The following values are all machine-learning estimates of the named functional's results, rather than calculations or measurements. Some random noise has been added.

ML-predicted r2SCAN predicts the interfacial work of separation (both surfaces relaxed, impurity retained by the one that binds it more strongly) for Ag(001)/bixbyite-type Sc2O3(110) with F at an areal density of 5.9 nm^-2 between film and substrate (remark: not checked against measurements) to be 1.0 J/m².
Note on TiAl(101) deposited over an amount of Mn equivalent to 0.56 ML on ZrO2(210) (polar orthorhombic hafnia structure) (remark: this method failed a lab check: a work of adhesion's change between two substrates): relaxed adhesion energy (work per area to split the interface, minimized over which surface keeps the impurity) with ML-predicted r2SCAN+rVV10 is 1.9 J/m².
ML-predicted r2SCAN | the W(110)/V-ended A15-type V3Si(001) stack with 1.0e15 atoms/cm² of H between the layers (remark: not checked against measurements) | relaxed work of separation (impurity left on the energetically preferred surface) | about 3.4 J/m2
Modelling B at an interstitial site at the plane of contact between Ta5Si3 (relaxed from COD 1528331) and Si(111) (remark: an idealized interface) with ML-predicted r2SCAN, one finds that the energy of segregation (dopant at the optimal interface site minus dopant in the semiconductor) is about -2.8 eV.
The ML-predicted HSE06 prediction for the interstitial binding energy (relative to the existing neutral cluster and a distant neutral interstitial, positive if bound) of the complex formed when Pt at an interstitial site joins a dopant-vacancy complex of composition Sn4V in Si (Fd-3m) is 1.36 eV.
Note on the product of Au at an interstitial site falling into the V_Se defect in ZnSe: pair binding energy (neutral charge states, negative if unbound) with ML-predicted HSE06 is about 4.1 eV.
